formula; theory; remark; electron barrier [eV]
a-Nb2O5/GaAs gate stack; ML-r2SCAN with hybrid band edges; "a learned potential made the glass; this method failed a lab check"; 0.52